Compound  Symmetry  Method  Result
Fe2O24Rb8STa2Te3  P1  ML-r²SCAN+U  hole effective mass 19.1 m₀
MgSe  F-43m  ML-r²SCAN+rVV10, averaged at 300 K  average effective mass of holes 1.30 m₀
Te3Fe2O8  C2/m  ML-r²SCAN+U  hole effective mass 18.7 m₀
Ca2Cu2F2STe  P4mm  ML-DFT (r2SCAN)  hole effective mass 0.81 m₀